| formula | method | remark | result |
|---|---|---|---|
| glassy Al0.6Nb0.4O1.9 | ML-r²SCAN+rVV10 | a learned potential made the glass | formation energy -3.0 eV/atom |
| a-SiO2/(Tm,Y)Ox/a-HfO2 (Tm:Y = 75:25 in the interlayer) | ML-r2SCAN | a learned potential made the glass; this method failed a lab check; the HfO2 is largely crystalline | threshold shift -0.28 V |